Estimates, from a fitted model

ML-estimated elastic stiffness c_11 [GPa]:
In3AgBr10, 23.2
Co3Ag, 214
F8MnMo, 34.7
Pd2C, 217
Ti0.45Ni0.55, 200
V0.57Fe0.38O, 261
MgFeRh, 191
AlInSbAs, 93
Mg0.08Mn0.92, 167
Cs3Ni2I7, 19.1
Rb2CeS3, 59
CoCuNi0.1Pt0.9, 271
Pd2MnAl, 157
P0.99O0.01, 118
Mo5GeB2, 460
hexagonal F2 [P63/mmc, #194], 6.7
Rb2SrP4O12, 75
AgIF, 45.2
Rb2AgBiF6, 75
Cs10Zr5Cu3O18, 94
Hf0.81Y0.19S1.909, 121
In5Rh2, 171
K3Ir2Br9, 24.7
Zn0.666Mn0.074Fe0.18Mg0.08Al1.99O4, 291
YPd, 126
Sn(WO4)2, 126
Mo2.2Cr0.8Sb7, 172
ZrY3, 82
Fe2P4Se6S5, 71
CaTa2Pb3O9, 138
rhombohedral Cu0.99Ni0.01CrO2 [R-3m, #166], 234